Q: What does ML-r²SCAN give for Zr₃In₃Ga₃Cu₃C₂ in P3?
A: The estimated energy band gap is 0.0 eV.

Task: estimate the ML-r²SCAN result for a neutral O vacancy in Hf5O(AsO4)6 in R-3 (O-rich).
Answer: E_f 2.4 eV

Q: What does ML-HSE06 give for a copper-on-aluminum substitution (Cu(Al)) in GaAl₃Sb₄ in P-43m (remark: further charges may be stable)?
A: The (+/0) thermodynamic transition level above the valence band edge is 0.0 eV.

Task: estimate the ML model of a dielectric-dependent hybrid with spin–orbit coupling result for an AgNbO₃/BiAl₀.₅Y₀.₅O₃ heterostructure, coherently strained to (001)-oriented LaScO₃ (remark: this method failed a lab check).
Answer: valence band offset of AgNbO₃ with respect to BiAl₀.₅Y₀.₅O₃ 0.3 eV

Q: What does ML-HSEsol give for K₆Zn₃SnW₂O₁₂ in P-1?
A: The static εr is 12.

Task: estimate the ML-r2SCAN+rVV10 with HSE06 band edges result for Ag(001) deposited on scheelite-type CaMoO₄(112).
Answer: Schottky barrier to the conduction band 0.6 eV

Task: estimate the ML-r2SCAN+U+rVV10 result for GaAlBr₆ in C2/m.
Answer: heat of formation -1.0 eV atom⁻¹

Q: What does ML-r²SCAN give for the (121) surface of Zr4Se3Pd in P2/c?
A: The work function Φ is 3.5 eV.

Task: estimate the ML-r2SCAN with HSE06 band edges result for a magnesium-on-lithium antisite (Mg(Li)) in Rb₄Li₆Ca₂Mg₃Hg₅P₁₀ in I-42d (under the most favorable growth conditions for the defect) (remark: further charges may be stable).
Answer: midgap formation energy 0.3 eV

Q: What does ML-DD-RSH-CAM give for a vacancy on the fluorine sublattice (V(F)) in BiZnF₇ in Pmma (remark: further charges may be stable)?
A: The (0/-) thermodynamic transition level above the valence band edge is 5.7 eV.

Task: estimate the ML-r2SCAN+U+rVV10 result for ZrV₃OF₁₇ in Pc.
Answer: incompressibility 20 GPa

Q: What does ML-r2SCAN+rVV10 give for Ac₃YP₄ in P-1?
A: The conduction-band effective mass is 0.23 m0.